Surrogate-model predictions

ML-predicted HSE gives interstitial vanadium paired with a Sn dopant on a Ge site in rutile germanium dioxide [#136] a pair binding energy for neutral pair from neutral constituents (> 0 is attractive) of 0.17 eV.
estimated HSE gives the S–Hf complex (S_{N}–Hf_{Ga}) in wurtzite gallium nitride a pair binding energy for neutral pair from neutral constituents (> 0 is attractive) of -0.75 eV.
ML-HSE gives Mo on W's site next to Re on W's site in 2H-WS2 [P63/mmc] a pair binding energy for (Mo_{W}–Re_{W})[0] formed from Mo_{W}[0] + Re_{W}[0] (> 0 is attractive) of -0.12 eV.
surrogate HSE gives interstitial vanadium paired with interstitial Fe in alpha-quartz silica a pair binding energy for (Fe_{i}–vanadium_{i})[+1] formed from Fe_{i}[0] + vanadium_{i}[+1] (> 0 is attractive) of 0.78 eV.
estimated HSE gives As on B's site next to K on B's site in cubic BAs [F-43m] a pair binding energy for (As_{B}–K_{B})[+2] formed from As_{B}[+2] + K_{B}[0] (> 0 is attractive) of 0.53 eV.
ML-HSE predicts that the Na–C complex (Na_{Zr}–C_{Zr}) in ordered Hf0.5Zr0.5O2 [#7] (ordered alloy phase) has a pair binding energy for (C_{Zr}–Na_{Zr})[0] formed from C_{Zr}[+1] + Na_{Zr}[-1] (> 0 is attractive) of 1.57 eV.
ML-estimated HSE gives the Sn–La complex (Sn_{Si}–La_{Si}) in β-silicon nitride [#176] a pair binding energy for E_F at the VBM (> 0 is attractive) of 0.28 eV.
ML-predicted HSE gives a vacancy of Ti next to interstitial Cr in anatase TiO2 [I41/amd] a pair binding energy for (V_{Ti}–Cr_{i})[+4] formed from V_{Ti}[0] + Cr_{i}[+4] (> 0 is attractive) of 1.96 eV.
ML-predicted HSE predicts that Be on Ga's site next to interstitial H in zinc-blende GaAs [F-43m] has a pair binding energy for neutral pair from neutral constituents (> 0 is attractive) of 2.09 eV.
ML-predicted HSE gives the vacancy–Ca complex (V_{Ga}–Ca_{Ga}) in IGZO [#10] (ordered alloy phase) a pair binding energy for neutral pair from neutral constituents (> 0 is attractive) of 1.61 eV.
ML-HSE gives the W–Mg complex (W_{Ga}–Mg_{Ga}) in β-gallium oxide [#12] a pair binding energy for (Mg_{Ga}–W_{Ga})[0] formed from Mg_{Ga}[-1] + W_{Ga}[+1] (> 0 is attractive) of 0.46 eV.
ML-estimated HSE predicts that the Te–Na complex (Te_{F}–Na_{Ca}) in fluorite calcium fluoride has a pair binding energy for (Na_{Ca}–Te_{F})[+2] formed from Na_{Ca}[-1] + Te_{F}[+3] (> 0 is attractive) of 2.45 eV.
ML-HSE predicts that the In–F complex (In_{Ge}–F_{Ge}) in α-germanium has a pair binding energy for (F_{Ge}–In_{Ge})[+1] formed from F_{Ge}[+2] + In_{Ge}[-1] (> 0 is attractive) of 1.69 eV.
ML-predicted HSE gives P on C's site next to Re on Si's site in 4H-SiC [P63mc] a pair binding energy for E_F at midgap (> 0 is attractive) of 0.27 eV.
surrogate HSE predicts that the vacancy–Ag complex (V_{O}–Ag_{Al}) in θ-alumina has a pair binding energy for E_F at the VBM (> 0 is attractive) of 0.77 eV.
ML-estimated HSE predicts that Mg on Zn's site next to interstitial Li in ZnTe [F-43m] has a pair binding energy for (Mg_{Zn}–Li_{i})[+1] formed from Mg_{Zn}[0] + Li_{i}[+1] (> 0 is attractive) of 0.06 eV.